{"compound": "MgAl2Si4C6", "space_group": "P-3m1", "method": "ML-DFT-HSE06", "estimated E_gap [eV]": 2.39}
{"compound": "Nb2BiSbSe8", "space_group": "P1", "method": "ML-G0W0 with spin-orbit coupling", "estimated E_gap [eV]": 0.78}
{"compound": "La2MgCoSb", "space_group": "P4/mmm", "method": "ML-DFT-HSE06", "estimated E_gap [eV]": 0.00}
{"compound": "ordered MgSe0.5S0.5", "space_group": "R3m", "method": "ML-HSE06+D3", "estimated E_gap [eV]": 3.76}
{"compound": "BaAc2Hg4Te3S5", "space_group": "P21", "method": "ML-DFT-HSE06", "estimated E_gap [eV]": 2.04}
{"compound": "La2SbMo3", "space_group": "P-1", "method": "ML-DFT-HSE06", "estimated E_gap [eV]": 0.00}
{"compound": "C13H9NO3", "space_group": "P-1", "method": "ML-DFT-HSE06", "estimated E_gap [eV]": 3.03}
{"compound": "CaTiN2", "space_group": "R-3m", "method": "an ML model of an optimally tuned hybrid with spin-orbit coupling", "estimated E_gap [eV]": 0.89}
{"compound": "Ca2Rh4SbAs3", "space_group": "P-4m2", "method": "ML-DFT-HSE06", "estimated E_gap [eV]": 0.00}
{"compound": "Zn4Ga3Hg3Pt3", "space_group": "Cm", "method": "ML-DFT-HSE06", "estimated E_gap [eV]": 0.00}
{"compound": "ordered AcIn0.125Ga0.875O3", "space_group": "P-1", "method": "ML-DFT-HSE06", "estimated E_gap [eV]": 4.86}
{"compound": "MnSnHg6O4F12", "space_group": "Pmma", "method": "ML-DFT-HSE06", "estimated E_gap [eV]": 2.29}
{"compound": "Hf3Cd3GaAgO11", "space_group": "P-3", "method": "ML-DFT-HSE06", "estimated E_gap [eV]": 3.02}
{"compound": "CaZnGe2O6", "space_group": "C2/c", "method": "ML-QSGW", "estimated E_gap [eV]": 6.86}
{"compound": "CuPd2Se4", "space_group": "Fd-3m", "method": "ML-DFT-HSE06", "estimated E_gap [eV]": 0.00}
{"compound": "NiHg4As4P6", "space_group": "F-43m", "method": "ML-DFT-HSE06", "estimated E_gap [eV]": 0.17}
{"compound": "LiYZnP2", "space_group": "P3m1", "method": "ML-G0W0 with spin-orbit coupling", "estimated E_gap [eV]": 1.19}
{"compound": "Ba3Ga10GeO20", "space_group": "C2/m", "method": "ML-DFT-HSE06", "estimated E_gap [eV]": 4.66}
{"compound": "Na3SrCdSi18", "space_group": "Imm2", "method": "ML-DFT-HSE06", "estimated E_gap [eV]": 0.00}
{"compound": "Rb5Mo4AsO16", "space_group": "P-1", "method": "ML-GW (G0W0 from r2SCAN)", "estimated E_gap [eV]": 5.94}
{"compound": "Sr2Zr2MnZnAs5", "space_group": "I-4m2", "method": "ML-DFT-HSE06", "estimated E_gap [eV]": 0.00}
{"compound": "Rb9Pt2C4I5", "space_group": "C2/m", "method": "ML-DFT-HSE06", "estimated E_gap [eV]": 1.83}
{"compound": "Ca3Rb6As4O12", "space_group": "R3", "method": "ML-DFT-HSE06", "estimated E_gap [eV]": 4.81}
{"compound": "Sr2SbPSe4Cl2", "space_group": "P21/m", "method": "ML-DFT-HSE06", "estimated E_gap [eV]": 2.04}
{"compound": "Ti8AlSb2", "space_group": "C2/m", "method": "ML-DFT-HSE06", "estimated E_gap [eV]": 0.00}
{"compound": "Sr10FeNb4O20", "space_group": "I4/m", "method": "ML-DFT-HSE06", "estimated E_gap [eV]": 0.30}
{"compound": "potassium pentavanadate (K3V5O14)", "space_group": "P-1", "method": "ML-DFT-HSE06", "estimated E_gap [eV]": 3.71}
{"compound": "La3Sc3Cu2O12", "space_group": "P1", "method": "ML-DFT-HSE06", "estimated E_gap [eV]": 2.07}
{"compound": "Cu2RhSe4", "space_group": "Imma", "method": "ML-DFT-HSE06", "estimated E_gap [eV]": 0.00}
{"compound": "Ca10Si3O12(SO4)3F2", "space_group": "P-6", "method": "ML-DFT-HSE06", "estimated E_gap [eV]": 6.51}
{"compound": "FeTi2Ni2Pd2As4", "space_group": "Pm", "method": "ML-DFT-HSE06", "estimated E_gap [eV]": 0.00}
{"compound": "Ba3Eu3Gd2In2S12", "space_group": "P-4", "method": "ML-HSE06+D3", "estimated E_gap [eV]": 1.61}